We used a machine-learned model to estimate what the named method would give for every value below; these are not calculations or measurements. Some random noise has been added.

For the separation energy per unit area (after relaxation, impurity kept on the side that minimizes the energy) of W(110) bonded to PtSi(111) (MnP structure) with a sheet density of 6.8e14 S atoms per cm² in between (remark: not checked against measurements), ML-estimated DFT-r2SCAN yields about 0.8 J/m^2.
ML-estimated r²SCAN+rVV10 | RhSi(001) (FeSi structure) coated with Cd(0001), with O impurities at 8.2e14 cm⁻² at the boundary (remark: this method has passed no lab check, and failed one on pairs that react) | relaxed adhesion energy (work per area to split the interface, minimized over which surface keeps the impurity) | 1.1 J/m^2
According to ML-estimated DFT-r2SCAN, the work of separation (relaxed separated slabs minus the joined interface, per unit area, with the impurity on its preferred side) for RuAl(110) on YAlO3(100) (orthorhombic perovskite structure) with S at a coverage of 0.33 ML between them (remark: not checked against measurements) equals 0.1 J/m^2.
Density functional theory with ML-estimated DFT-r2SCAN puts the work of adhesion (energy per area to part the interface into relaxed surfaces, leaving the impurity where the energy is lower) for the Pt(111)/MgGa2O4(001) (spinel structure) junction incorporating a sheet density of 5.8e14 B atoms per cm² (remark: not checked against measurements) at 1.5 J/m^2.
The entry for Sn(100) in contact with HfGeO4(001) (scheelite structure) across an interface containing S at 1/3 monolayer coverage (remark: this method failed a lab check: a work of adhesion's change between two substrates) records the ML-estimated r²SCAN+rVV10 interfacial work of separation (both surfaces relaxed, impurity retained by the one that binds it more strongly) as 0.5 J/m^2.
The ML-estimated DFT-r2SCAN number for the separation energy per unit area (after relaxation, impurity kept on the side that minimizes the energy) of Au(001) in contact with Al-terminated Nb2AlC(0001) (211 MAX structure) across an interface containing Ti at 7.0 atoms per nm² (remark: not checked against measurements) is 2.31 J/m^2.
With ML-estimated r²SCAN+rVV10, the relaxed separation work for the Ta(110)/YOF(0001) (rhombohedral oxyfluoride structure) boundary decorated with 8.1e14 atoms/cm² of S (remark: this method failed a lab check: a work of adhesion's change between two substrates) is 0.6 J/m^2.
We report the ML-estimated DFT-r2SCAN relaxed interfacial work of separation for an overlayer of Cu(111) on ZnTiO3(0001) (ilmenite structure) with an amount of F equivalent to 1/2 ML at the buried interface (remark: not checked against measurements) as 0.4 J/m^2.
Our ML-estimated r²SCAN+rVV10 estimate of the work of separation (relaxed separated slabs minus the joined interface, per unit area, with the impurity on its preferred side) for Nb2O5(110) (B-type pentoxide structure) coated with Os(0001), with an amount of Si equivalent to 2/3 ML at the boundary (remark: this method failed a lab check: a work of adhesion's change between two substrates) is 1.2 J/m^2.
